Estimated by a model fitted to DFT

ML-predicted HSE06 gives a single Be atom replacing In adjacent to a single Ca atom replacing In in bixbyite In2O3 [Ia-3] a binding energy (positive if they attract) (Be_In(0) + Ca_In(-1) → Be_In–Ca_In(-1)) of 0.44 eV.
estimated DFT-HSE06 gives a complex of a vanadium interstitial defect and a substitutional C dopant in diamond cubic Si [Fd-3m, #227] a binding energy (neutral pair from neutral constituents, positive = bound) of 0.26 eV.
estimated HSE06 predicts that a complex of Zr at a site normally held by Hf and one Li atom in place of a host Hf atom at nearest-neighbour separation in polar orthorhombic HfO2 has an energy released by the reaction Li_Hf(0) + Zr_Hf(0) → Li_Hf–Zr_Hf(0) of 0.08 eV.
estimated HSE06 gives the nearest-neighbour configuration of the Ti_Ga substitutional defect and C at a site normally held by N in wurtzite GaN a complex binding energy, C_N(0) + Ti_Ga(+1) → C_N–Ti_Ga(+1) of 0.07 eV.
ML-HSE06 predicts that Sb occupying one Si site adjacent to one Ti atom in place of a host C atom in 3C-SiC [F-43m] has a binding energy (positive if they attract) (Sb_Si(+1) + Ti_C(+1) → Sb_Si–Ti_C(+2)) of -0.02 eV.
ML-HSE06 predicts that a vacancy on the Ga sublattice in the first coordination shell of N at an interstitial site in β-Ga2O3 has an equilibrium binding energy at the host's own trapped hole's level of 2.19 eV.
ML-estimated HSE06 predicts that O substituting for C as a nearest neighbour of the Ga-on-C substitution in C [Fd-3m] has a binding energy evaluated at mid-gap of 3.64 eV.
ML-predicted HSE06 gives lanthanum in place of one oxygen atom paired with molybdenum on the lanthanum site in hexagonal La2O3 an association energy for La_O(-1) + Mo_La(-3) → La_O–Mo_La(-4) of 2.11 eV.
estimated HSE06 predicts that Sb occupying one Si site as a nearest neighbour of Re substituting for Si in zinc-blende SiGe [F-43m] (an ordered alloy) has a binding energy for all-neutral constituents of 0.4 eV.
ML-estimated HSE06 predicts that an extra Co atom between lattice sites and an extra Cu atom between lattice sites side by side in α-Al2O3 has a charge-neutral pair binding energy of 2.08 eV.
estimated HSE06 gives C on Ga's site next to La on In's site in CuAu-I ordered InGaAs2 [P-4m2] (an ordered alloy) a binding energy (positive if they attract) (C_Ga(+1) + La_In(0) → C_Ga–La_In(+1)) of 0.34 eV.
estimated HSE06 gives a Zn_Ge substitution beside a Si atom occupying a Ge site in Ge-I a binding energy when E_F lies at the valence band's top of -0.05 eV.